Estimated by a model fitted to DFT

| formula | method | remark | work per unit area to separate the interface into two free surfaces [J m-2] |
|---|---|---|---|
| Cu3Au(100)/MgB2(0001) interface | estimated r2SCAN+rVV10 | - | 4.2 |
| Al(100)/KMgF3(100) interface | estimated r2SCAN+rVV10 | this method failed a lab check: work of separation | 0.3 |
| P4/mmm MnPd(101) on Cmcm SrSn(001) | estimated r2SCAN+rVV10 | - | 1.8 |
| Hf(10-11)/PdCoO2(01-12) interface | estimated r2SCAN+rVV10 | - | 4.4 |